Estimated by a model fitted to DFT

compound	theory	remark	work of separation per unit area [J/m^2]
Be(0001) (P63/mmc)/TaNi3(100) (Pmmn)	ML-r2SCAN+rVV10	-	4.4
Ni3Se2(10-11) (R32)/DyCl3(001) (Cmcm)	ML-r2SCAN+rVV10	this method failed a lab check: work of separation	0.4